Calculated results with some random noise added

polar orthorhombic HfO2, nearest-neighbor pair of Si on the Hf site and Mg replacing a Hf atom | approximate HSE06 | binding energy (Fermi level at mid-gap): 0.32 eV
monoclinic ZrO2, nearest-neighbor pair of substitutional Nb on the Zr sublattice and Ga replacing a Zr atom | approximate HSE06 | binding energy of the -2 complex: -0.22 eV